Approximate values: calculated results with some random noise added.

The complex binding energy for Ge_Si^0 + N_O^+ ⇌ (Ge_Si–N_O)^+ (energy cost of separating the pair) for the N–Ge complex (N_O–Ge_Si) in α-quartz SiO2, according to approximate HSE, is 0.3 eV.
What does approximate r2SCAN+rVV10 with HSE06 band edges give for the hole barrier from SnSb2Te4 into PtSSe of a PtSSe/SnSb2Te4 heterobilayer (remark: this method failed a lab check: barrier for holes)? about 1.05 eV.
Note that the approximate PBE0 complex binding energy for Ge_Zr^0 + N_O^5+ ⇌ (Ge_Zr–N_O)^5+ (energy cost of separating the pair) for Ge on Zr's site next to N on O's site in monoclinic ZrO2 (P21/c) (remark: Ge_Zr–N_O(+5) has rearranged away from the named sites) is 1.57 eV.
The value we adopt for the approximate r²SCAN E_a for diffusion of Ti-vacancy-assisted migration of Ti-site Ta in hcp Ti is about 3.05 eV.
